Q: What does ML-HSE06 give for Fr₂CsYF₆ (No. 225)?
A: The estimated bandgap is 7.8 eV.

Q: What does ML-r2SCAN, quasi-harmonic to first order give for Hf₁₂Co₇Ge₁₈Ir₁₄ (No. 229)?
A: The mean linear thermal expansion coefficient at room temperature from r2SCAN is 9 ppm/K.

Q: What does ML-HSE06 give for yttrium gallium oxide glass (Y₀.₅₆Ga₀.₄₄O₁.₅) (remark: a learned potential made the glass)?
A: The estimated gap with tail states is 4.6 eV.

Q: What does ML-r2SCAN give for Zr₅Sc₅Co₃Cu₅Ni₂ (No. 25)?
A: The formation energy is -0.2 eV per atom.

Task: estimate the ML-HSE06 result for BaCdAg₄Br₆Cl₆ (No. 2).
Answer: estimated bandgap 0.6 eV

Task: estimate the ML-r2SCAN result for the (011̄1) face of HfNbCS (No. 164).
Answer: electron work function 3.6 eV

Task: estimate the ML-r2SCAN+D3 result for Ge–As–Sb–Se–S glass (29 at.% Ge, 31 at.% As, 10 at.% Sb, 11 at.% Se and 19 at.% S) (remark: a learned potential made the glass).
Answer: estimated Eg excluding tail states 1.3 eV

Task: estimate the ML-r2SCAN+rVV10 result for NbRh₂Cu₆ (No. 12).
Answer: formation energy -0.1 eV per atom

Task: estimate the ML-r2SCAN with HSE06 band edges result for an In vacancy (V_In) in Sr₂InSbO₆ (No. 87) (in the growth that favours it most) (remark: further charges may be stable).
Answer: midgap formation energy 4.5 eV

Q: What does ML-r2SCAN with hybrid band edges give for a-Sc₀.₅Zn₀.₅O₁.₀₉N₀.₂₇/4H-SiC (remark: a learned potential made the glass; this method failed a lab check)?
A: The ΔEc (barrier for electrons) is -0.5 eV.

Q: What does ML-r2SCAN give for the (101) face of SrRhSi (No. 62)?
A: The energy of adsorption of NH₃ (r²SCAN meta-GGA) is -0.8 eV.

Task: estimate the ML-r2SCAN, quasi-harmonic to first order result for Ag₅Tb₄C₄O₁₆F (No. 82).
Answer: mean linear thermal expansion coefficient at room temperature from r2SCAN 11 ppm/K

Task: estimate the ML model of a dielectric-dependent hybrid + SOC result for the β-Ga₁.₇₅In₀.₂₅O₃/β-AlGaO₃ heterojunction on β-AlGaO₃(2̄01) (remark: this method failed a lab check).
Answer: valence-band edge of the first layer above that of the second layer 0.4 eV

Q: What does ML-r2SCAN give for AgAuAl₃ (No. 15)?
A: The estimated bandgap is 0.0 eV.

Q: What does ML-r2SCAN with HSE06's shift give for NbCaTiWOx glass (Nb:Ca:Ti:W = 63:17:12:8) (remark: a learned potential made the glass; this method failed a lab check)?
A: The estimated optical band gap (Tauc) is 4.2 eV.

Task: estimate the ML-r2SCAN+rVV10 result for amorphous Hf63La29Ti8 oxide (remark: a learned potential made the glass).
Answer: mass density 8.0 g/cm³